Machine-learning estimates, not calculations

a film of hexagonal Nb4AlC3(0001) on tetragonal Zr3Ge(100) was studied in ML-estimated r2SCAN+rVV10, where its ideal work of separation (W_sep) equals 3.54 J/m².

a film of chalcopyrite CuAlTe2(110) on defect chalcopyrite ZnIn2Te4(100) was studied in ML-estimated r2SCAN+rVV10, where its ideal work of separation (W_sep) equals 0.24 J/m².

Cmcm NbB(111) on P-3m1 Zr5Te6(10-10) was studied in ML-estimated r2SCAN+rVV10, where its ideal work of separation (W_sep) equals 2.47 J/m².

Within ML-estimated r2SCAN+rVV10, C2/m TaTe2(20-1) on P63/mmc WS2(0001) (remark: this method failed a lab check: work of separation) is found to have an ideal work of separation (W_sep) of 0.27 J/m².